Machine-learning estimates, not calculations

| compound | symmetry | system | functional | binding energy (positive if they attract) (between neutral defects) [eV] |
|---|---|---|---|---|
| zinc-blende SiGe | F-43m | nearest-neighbor pair of tin in place of one silicon atom and bismuth substituting for germanium, an ordered alloy | estimated HSE06 | -0.03 |